Ba2SiSe3S (P2_1, monoclinic) was studied in ML-r2SCAN and r2SCAN+rVV10, where its high-frequency relative permittivity equals 4.92.

the (102) Sc2CaGeN4 surface (I-42m, tetragonal) was studied in ML-r²SCAN, where its VBM depth below vacuum equals 3.85 eV.

Within ML-PBE0, TiGaAcBaO6 (P2_1/m, monoclinic) is found to have a static dielectric constant of 42.4.

P-3m1 MgBr2(0001) on P3221 SiO2(10-10) was studied in ML-r2SCAN+rVV10 with HSE06 band edges, where its barrier height for holes going from the film to the substrate equals 1.76 eV.

Within ML-r2SCAN+rVV10, a-Y0.55C0.4O0.05 (2.331 g/cm3) (remark: a learned potential made the glass) is found to have a Young's modulus of elasticity of 84 GPa.

Within ML-r²SCAN, the (011) surface of Rb3AsTeS3 (Pnma) is found to have a γ_surf of 0.18 J/m².

amorphous Te30As10Se60 was studied in ML-r2SCAN+D3 (remark: a learned potential made the glass), where its ΔEf equals 0.06 eV/atom.

Within ML-r2SCAN+rVV10, Pnma Ca2Si(100) on R-3m KLaO2(10-14) (remark: this method failed a lab check) is found to have a work of separation of 0.87 J/m².

Within ML-r2SCAN+rVV10, a-Zn0.1Sb0.08Te0.82 (remark: a learned potential made the glass) is found to have an energy of formation of 0.02 eV/atom.

the (10-12) InBeAsTe surface (P3m1, trigonal) was studied in ML-r2SCAN+rVV10, where its γ_surf equals 0.63 J/m².

Within ML-r²SCAN, SmIrCu (Imma) is found to have a B0 of 146 GPa.

a film of Ti3AlC(100) [Pm-3m] on InSe(0001) [P6_3/mmc] was studied in ML-r2SCAN+rVV10 with HSE06 band edges (remark: this method failed a lab check), where its ΦBn equals 0.56 eV.

Within ML-DD-RSH-CAM, Al_C in Sc2CF2 (P-3m1, trigonal) (remark: further charges may be stable) is found to have a transition level ε(0/−1) measured from the VBM of 1.83 eV.

Ba2GeSe2S2 (P-1, triclinic) was studied in ML-r²SCAN, where its r2SCAN high-frequency relative permittivity equals 5.00.

ScAg3La2Te6 (C2/m, monoclinic) was studied in ML-r2SCAN+rVV10, where its electron effective mass equals 0.86 m_e.

Within ML-RPBE, the (102) Ga2Si6Ag6B3 surface (I4cm, tetragonal) is found to have a hydrogen adsorption energy calculated with the RPBE functional of -0.47 eV.

ScGa (P63/mmc) was studied in ML-r²SCAN, where its elastic shear modulus equals 47.8 GPa.

the (110) Ga3Mg3N5 surface (P-1, triclinic) (from the bulk band edges) was studied in ML-HSE06, where its VBM depth below vacuum equals 5.04 eV.

A neutral Np vacancy in YNpN3 (R-3c) (Np-rich) was studied in ML-r²SCAN, where its formation enthalpy equals 9.79 eV.

Within ML-r2SCAN+rVV10, Ga16Cr7Zr6 (Fm-3m, cubic) is found to have a formation energy from the elements of -0.39 eV/atom.

Within an ML model of a learned potential, a-In0.52La0.34Si0.14O1.57 is found to have a specific mass of 5.15 g/cc.

a-Ti0.69Ta0.31O2.16 was studied in ML-r2SCAN with HSE06's shift (remark: a learned potential made the glass; this method failed a lab check), where its predicted E_Tauc equals 4.13 eV.

The (100) surface of MgV2S4 (Pnnm) (from the bulk band edges) was studied in ML-HSE06, where its VBM depth below vacuum equals 4.85 eV.

Mn2GeP (P-6m2) was studied in ML-r2SCAN, quasi-harmonic to first order, where its direction-averaged linear expansion coefficient αL(300 K) computed with the r2SCAN functional equals 14.6 ppm/K.

the Mo(110)/ilmenite-structured MgTiO3(10−14) interface was studied in ML-r2SCAN+rVV10 (remark: this method failed a lab check), where its work of separation equals 1.70 J/m².

Within ML-r2SCAN+U+rVV10, PuMnKCl6 (P-31c, trigonal) is found to have a mh* of 30.0 m_e.

2L-HfTiTe4 was studied in ML-r2SCAN+rVV10 (remark: this method failed a lab check), where its work of separation equals 0.338 J/m².

In0.3125Ga0.6875As0.0625Sb0.9375/InP, (001) orientation, at the in-plane lattice constant of Al0.875Ga0.125Sb was studied in ML-HSE06 with spin–orbit coupling (remark: this method failed a lab check), where its barrier height for electrons going from the first layer to the second layer equals -0.24 eV.

Within ML-r²SCAN, Mo5Cu4S17 (P-1, triclinic) is found to have a lattice contribution to the thermal conductivity at 300 K (directional average, single isotope per element, r2SCAN + BTE) of 5.0 W/mK.

In0.1875Ga0.8125As0.3125Sb0.6875/InP0.875Sb0.125, (001) orientation, at the in-plane lattice constant of InAs was studied in ML-HSE06 with spin–orbit coupling (remark: this method failed a lab check), where its barrier height for holes going from the first layer to the second layer equals 0.54 eV.

Within ML-r2SCAN+rVV10, monolayer GeS on Sn(100) is found to have an unrelaxed work of separation W_sep of 0.47 J/m².

Im-3m V(100) on I41/amd In2S3(001) was studied in ML-r2SCAN+rVV10 (remark: this method failed a lab check), where its work of separation equals 3.12 J/m².